Surrogate-model predictions

Formula & Symmetry & System & Functional & Binding energy (positive if they attract) (between neutral defects) [eV] \\
\hline
InGaZnO4 & P2/m & 1NN complex of B on the In sublattice with a single Nb atom replacing In, an ordered alloy & ML-predicted HSE06 & 0.38 \\